| crystal | space group | theory | estimated absorption onset energy minus bandgap [eV] |
|---|---|---|---|
| CdSnCl4 | C2/m | ML-r2SCAN+rVV10 shifted to the HSE06 gap | 0.419 |
| ordered Mg0.75Zn0.25Sb2O6 | P-42_1m | ML-r2SCAN+U shifted to the HSE06 gap | 0.725 |
| SnCdRb2Cl6 | R-3 | ML-r2SCAN+rVV10 shifted to the HSE06 gap | 0.758 |
| Sc2TeO3F2 | Pnma | ML-r2SCAN shifted to the HSE06 gap | 0.176 |
| YO4N | Aem2 | ML-r2SCAN+rVV10 shifted to the HSE06 gap | 0.314 |
| AgC10PF14 | Cmce | ML-r2SCAN+rVV10 shifted to the HSE06 gap | 0.230 |
| LiGeO(AsO4) | P-1 | ML-r2SCAN+U shifted to the HSE06 gap | 0.501 |
| C12H8RuSb2O5 | P-1 | ML-r2SCAN+rVV10 shifted to the HSE06 gap | 0.073 |
| CsCuSiTe2S | C2221 | ML-r2SCAN+rVV10 shifted to the HSE06 gap | 0.276 |
| BiHgSrK | F-43m | ML-r2SCAN+rVV10 shifted to the HSE06 gap | 0.116 |
| NaVOF3 | C2/m | ML-r2SCAN+U shifted to the HSE06 gap | 0.159 |
| CuIn2Zn2AlF15 | P-62m | ML-r2SCAN+U shifted to the HSE06 gap | 0.780 |
| ordered Rb1.5Li0.5CoBr4 | P-3m1 | ML-r2SCAN+U+rVV10 shifted to the HSE06 gap | 0.079 |
| RhGdLiSb | F-43m | ML-r2SCAN shifted to the HSE06 gap | 0.368 |
| spinel Al2HgS4 | - | ML-r2SCAN shifted to the HSE06 gap | 0.066 |
| SiH2CCl2O2 | Pnma | ML-r2SCAN shifted to the HSE06 gap+SOC | 0.220 |
| Cs2SrAt2Cl2 | I4/mmm | ML-r2SCAN shifted to the HSE06 gap+SOC | 0.088 |
| ScRbSiO4 | Pna2_1 | ML-r2SCAN shifted to the HSE06 gap | 0.570 |
| CeNa8S6 | R-3 | ML-r2SCAN shifted to the HSE06 gap | 0.142 |
| Fr4ZrMoF10 | I-4 | ML-r2SCAN+U+rVV10 shifted to the HSE06 gap | 1.601 |
| Cs3PuZr2Ta2O12 | Pbcm | ML-r2SCAN shifted to the HSE06 gap | 0.164 |
| K3RbH4PtAu2 | Amm2 | ML-r2SCAN shifted to the HSE06 gap | 0.283 |
| Cs2MgAt2Cl2 | I4/mmm | ML-r2SCAN+rVV10 shifted to the HSE06 gap | 0.153 |
| La2GeO4CN2 | P2_1/c | ML-r2SCAN shifted to the HSE06 gap | 0.161 |
| Cu2InNbS4 | Ama2 | ML-r2SCAN shifted to the HSE06 gap | 0.180 |
| CuLa2S4 | P2_1/c | ML-r2SCAN shifted to the HSE06 gap | 0.151 |
| IrAlMn4Na2O10 | P-1 | ML-r2SCAN shifted to the HSE06 gap | 0.106 |
| PdPO5H | P2_1/c | ML-r2SCAN shifted to the HSE06 gap | 0.156 |
| Cs2GeHBr3 | P3m1 | ML-r2SCAN+rVV10 shifted to the HSE06 gap | 0.034 |
| C10H8BCl2As2 | I-4 | ML-r2SCAN+rVV10 shifted to the HSE06 gap | 0.082 |
| TiTa3Sb6O24 | P1 | ML-r2SCAN+U shifted to the HSE06 gap | 0.691 |
| CaK2Br4 | Pbam | ML-r2SCAN+rVV10 shifted to the HSE06 gap | 0.106 |